crystal & symmetry & system & method & remark & transition level above valence band (0/-1) [eV] \\
\hline
Sb2(SO4)3 & P21/c & Sn on Sb's site & ML-HSE06 & further charges may be stable & 1.81 \\
ZnAu2F8 & P21/c & S on F's site & ML-r2SCAN with HSE06 band edges & further charges may be stable & 3.36 \\
TbZnAsO & P4/nmm, #129 & Li substituting for Zn (Li$_{\mathrm{Zn}}$) & ML-r2SCAN with HSE06 band edges & further charges may be stable; 4f levels left out & 0.00 \\
CuGeAsTe & Pca21 & Al on Ge's site & ML-r2SCAN with HSE06 band edges & further charges may be stable & 0.02 \\
Li3TaO4 & C2/c & W on Ta's site & ML-HSE06 & further charges may be stable & 4.94 \\
CaSr$_2$F$_6$ & Cm, #8 & F vacancy (V$_{\mathrm{F}}$) & ML-DD-RSH-CAM & further charges may be stable & 9.34 \\
Ba$_2$ZnSb$_2$ & Ibam, #72 & K substituting for Ba (K$_{\mathrm{Ba}}$) & ML-r2SCAN+rVV10 with HSE06 band edges & further charges may be stable & 0.02 \\
HgIn$_4$As$_4$Se & R3m, #160 & Li substituting for Hg (Li$_{\mathrm{Hg}}$) & ML-r2SCAN+rVV10 with HSE06 band edges & further charges may be stable & 0.01 \\
TbPtSb & F$\bar{4}$3m, #216 & Sn substituting for Sb (Sn$_{\mathrm{Sb}}$) & ML-r2SCAN with HSE06 band edges & further charges may be stable; 4f levels left out & 0.01 \\
GeSb2Te4 & R3m & Sb vacancy & ML-HSE06 & further charges may be stable & 0.00 \\
copper vanadium telluride (Cu$_3$VTe$_4$) & P$\bar{4}$3m, #215 & F substituting for Te (F$_{\mathrm{Te}}$) & ML-r2SCAN+rVV10 with HSE06 band edges & further charges may be stable & 0.76 \\
Sr9Al7B7N20 & P21212 & Al on N's site & ML-HSE06 & further charges may be stable & 2.51 \\
KBa$_3$Cu$_2$S$_3$F$_8$ & C2/c, #15 & Ni substituting for K (Ni$_{\mathrm{K}}$) & ML-DD-RSH-CAM & further charges may be stable & 3.36 \\
KVO$_2$F$_2$ & P2$_1$, #4 & Si substituting for vanadium (Si$_{\mathrm{V}}$) & ML-r2SCAN with HSE06 band edges & further charges may be stable & 2.85 \\
Cr$_3$RhS$_6$ & R$\bar{3}$, #148 & Cr-on-S antisite (Cr$_{\mathrm{S}}$) & ML-r2SCAN with HSE06 band edges & further charges may be stable & 0.90 \\
potassium orthostannate (K$_4$SnO$_4$) & P$\bar{1}$, #2 & Fe substituting for Sn (Fe$_{\mathrm{Sn}}$) & ML-HSE06 & further charges may be stable & 2.38 \\
LaSi$_6$N$_{11}$ & Cm, #8 & N-on-Si antisite (N$_{\mathrm{Si}}$) & ML-HSE06 & further charges may be stable & 2.14 \\
KSr$_2$BiF$_8$ & I4/mmm, #139 & F self-interstitial (F$_{\mathrm{i}}$) & ML-HSE06 & further charges may be stable & 1.28 \\
Rb$_2$HfS$_3$ & P2$_1$/m, #11 & Tl substituting for Hf (Tl$_{\mathrm{Hf}}$) & ML-HSE06 & further charges may be stable & 0.88 \\
BaSr$_4$Au$_2$O$_8$ & I4/mmm, #139 & Ba-on-Au antisite (Ba$_{\mathrm{Au}}$) & ML-HSE06 & further charges may be stable & 1.27 \\
SrSiTeO$_6$ & P312, #149 & As substituting for Si (As$_{\mathrm{Si}}$) & ML-r2SCAN with HSE06 band edges & further charges may be stable & 4.21 \\
AgIn$_2$PSe$_2$ & I$\bar{4}$m2, #119 & Ca substituting for In (Ca$_{\mathrm{In}}$) & ML-HSE06 & further charges may be stable & 0.08 \\
SrCu$_2$GeS$_4$ & P3$_1$21, #152 & Cu-on-Ge antisite (Cu$_{\mathrm{Ge}}$) & ML-HSE06 & further charges may be stable & 0.52 \\
CaHf2O5 & C2/m & Nb on Hf's site & ML-DD-RSH-CAM & further charges may be stable & 5.88 \\
AgY$_2$AsSe$_2$ & I$\bar{4}$m2, #119 & As-on-Se antisite (As$_{\mathrm{Se}}$) & ML-r2SCAN+rVV10 with HSE06 band edges & further charges may be stable & 0.06 \\
AgInSeS & Cc, #9 & As substituting for Se (As$_{\mathrm{Se}}$) & ML-r2SCAN+rVV10 with HSE06 band edges & further charges may be stable & 0.81 \\
LaB3O6 & C2/c & Zn on La's site & ML-HSE06 & further charges may be stable & 0.95 \\
LaAs2 & P21/c & Au on As's site & ML-HSE06 & further charges may be stable & 0.26 \\
Sr$_2$CaO$_3$ & P$\bar{3}$m1, #164 & N substituting for O (N$_{\mathrm{O}}$) & ML-HSE06 & further charges may be stable & 2.55 \\
Sr$_2$Ga$_2$O$_5$ & Ima2, #46 & P substituting for O (P$_{\mathrm{O}}$) & ML-HSE06 & further charges may be stable & 1.94 \\
magnesium germanium nitride (MgGeN$_2$) & P6$_3$/mmc, #194 & N self-interstitial (N$_{\mathrm{i}}$) & ML-DD-RSH-CAM & further charges may be stable & 2.76 \\
Ca$_4$ZrSnW$_2$O$_{14}$ & P2$_1$, #4 & Zr-on-W antisite (Zr$_{\mathrm{W}}$) & ML-r2SCAN with HSE06 band edges & further charges may be stable & 1.06 \\